Estimated by a model fitted to DFT

HfSiO4 (I41/amd), Ru migration by the interstitial mechanism, zircon-type, charge +4 / ML-DFT-r2SCAN / migration barrier 1.26 eV
wurtzite GaN (P63mc), interstitial Li next to interstitial N / surrogate DFT-HSE06 (remark: shallow levels aren't counted) / (+1/0) defect level above the top of the valence band 1.72 eV